A fitted model's guesses

ML-DFT (r2SCAN) predicts that La4V24Sn8As3 [Pmmm, no. 47] has an interband contribution to ε_2 at 1 eV of 33.4.
ML-DFT (r2SCAN) gives TiCo4Ni4Pt5 [I4/m] an interband contribution to ε_2 at 1 eV of 57.
ML-DFT (r2SCAN) gives NbAlFeSiP [C2/m] an interband contribution to ε_2 at 1 eV of 23.8.
ML-DFT (r2SCAN) gives PdRh6Ge [P4/mmm, no. 123] an interband contribution to ε_2 at 1 eV of 74.
ML-DFT (r2SCAN) gives Ga21Fe3Ni16Ag6 [P4mm] an interband contribution to ε_2 at 1 eV of 30.0.
ML-DFT (r2SCAN) gives NiCuSn [P42/mmc, no. 131] an interband contribution to ε_2 at 1 eV of 14.9.
ML-DFT (r2SCAN) predicts that In6RhP2 [P-62m, no. 189] has an interband contribution to ε_2 at 1 eV of 43.8.
ML-DFT (r2SCAN) gives AcAu2Zn3 [P6/mmm] an interband contribution to ε_2 at 1 eV of 34.0.
ML-DFT (r2SCAN) predicts that Sb3Fe4Cl [I4/mcm, no. 140] has an interband contribution to ε_2 at 1 eV of 26.6.
ML-DFT (r2SCAN) predicts that NiRhIr [P3m1, no. 156] has an interband contribution to ε_2 at 1 eV of 79.
ML-DFT (r2SCAN) predicts that Sc4NbRu5 [Imm2, no. 44] has an interband contribution to ε_2 at 1 eV of 11.8.
ML-r²SCAN+rVV10 predicts that BaSnAs [P4/nmm, no. 129] has an interband contribution to ε_2 at 1 eV of 3.84.
ML-DFT (r2SCAN) gives La4AuGa12 [Im-3m, no. 229] an interband contribution to ε_2 at 1 eV of 56.
ML-DFT (r2SCAN) gives Sr8AgPd4Au3 [P4/mmm, no. 123] an interband contribution to ε_2 at 1 eV of 11.2.
ML-DFT (r2SCAN) gives YAu [Pm-3m, no. 221] an interband contribution to ε_2 at 1 eV of 24.7.
ML-DFT (r2SCAN) predicts that ReB3 [P63/mmc] has an interband contribution to ε_2 at 1 eV of 12.7.